Crystal  Symmetry  Method  Remark  Maximum zone-center phonon frequency (no LO-TO splitting) [1/cm]
NaGd$_{2}$Ag$_{3}$Cl$_{10}$  P2$_{1}$  ML-DFT (r2SCAN)  without LO-TO splitting  284